Wherever a method is named below, the value is a machine-learned estimate of what it would give, not a calculation or measurement. Some random noise has been added.

Within the ML-estimated r²SCAN approximation, the interfacial segregation energy (energy at the preferred interface site, taking the semiconductor interior as zero) for the Al_i defect located at the Ge (110)/Zr5Ge3 boundary (remark: an idealized interface) takes the value -2.8 eV.
ML-estimated r²SCAN+rVV10 puts the work of separation (relaxed separated slabs minus the joined interface, per unit area, with the impurity on its preferred side) for the Pt3Sn (111)-on-TiC (001) (rock salt type) interface carrying S at a coverage of 0.15 ML (remark: this method has passed no lab check, and failed one on pairs that react) at 1.58 J m⁻².
In this work, the pair binding energy (neutral defects, energy cost of separating the pair) for interstitial Ag next to interstitial N in Cu2O (Pn-3m) at the ML-estimated HSE06 level is 3.18 eV.
Going by ML-estimated HSE06, the pairing energy for neutral pair from neutral constituents (isolated defects minus complex) for the Re-Y pair (ReGe–YGe) in zincblende Si₀.₅Ge₀.₅ (F-43m, an ordered alloy) should be 1.1 eV.
Entry for Mg on a host lattice site at the interface of Ge (001) with an overlayer of Bi (remark: an idealized interface): ML-estimated r²SCAN best-site segregation energy (interface minus semiconductor interior) = -1.1 eV.
For an extra Al atom between lattice sites where amorphous Ta0.6Si0.4O2.3 meets Si (001) (remark: an idealized interface; a learned potential made the glass), the bulk-to-interface transfer energy (dopant energy at the best interface site minus that in the semiconductor) at the ML-estimated r²SCAN level of theory is -3.7 eV.
According to ML-estimated r²SCAN, the work of separation (relaxed, with the impurity staying on whichever surface gives the lower energy) for Li (110) deposited over 7.8 atoms of O per square nanometre on TaN-terminated Ta2N (-12-11) (ε-Fe2N type) (remark: not checked against measurements) equals 2.2 J m⁻².
With exchange and correlation described by ML-estimated r²SCAN, the relaxed separation work for a layer of Sb (0001) on a substrate of Ta2Si (101) (CuAl2 type) with 3.1 H atoms per square nanometre sandwiched between them (remark: not checked against measurements) is 1.3 J m⁻².
Method: ML-estimated r²SCAN+rVV10; property: work of separation; structure: V-terminated V3Si (001) (A15 type) coated with W (110), with 3.4 atoms/nm² of S at the boundary (remark: this method has passed no lab check, and failed one on pairs that react); value: about 2.9 J m⁻².
System: the B interstitial at an interface site in the TiSi/SiGe (001) stack (remark: an idealized interface); functional: ML-estimated r²SCAN; best-site segregation energy (interface minus semiconductor interior): about -4.3 eV.
ML-estimated r²SCAN predicts the segregation energy (dopant energy at the best interface site minus that inside the semiconductor) for interstitial Cu located at the Si (111)/NbGe2 boundary (remark: an idealized interface) to be about -2.2 eV.
The table lists the ML-estimated r²SCAN work of separation (relaxed separated slabs minus the joined interface, per unit area, with the impurity on its preferred side) for the Re (0001)-on-ZnO (10-10) (wurtzite type) interface carrying 9.9 atoms of F per square nanometre (remark: not checked against measurements) as 0.7 J m⁻².
Estimated cumulative binding energy for a cluster of one Si and one Ga substituted next to a vacancy in diamond-cubic Ge (Fd-3m, No. 227) (remark: all defects neutral) (ML-estimated HSE06): 0.6 eV.
For a vacancy with one P and one Sb on neighbouring lattice sites in diamond-cubic Ge (Fd-3m) (remark: all defects neutral), ML-estimated HSE06 gives the total vacancy-dopant binding energy as 2.8 eV.
The predicted total binding energy for a vacancy whose nearest neighbours include two Mg and one C in silicon-I (remark: all defects neutral), using ML-estimated HSE06, is about 4.4 eV.
As for SiC (110) (zinc blende structure) covered first with H at 11.7 atoms per nm² and then with Au (111) (remark: not checked against measurements), the relaxed separation work with ML-estimated r²SCAN comes out at 0.1 J m⁻².
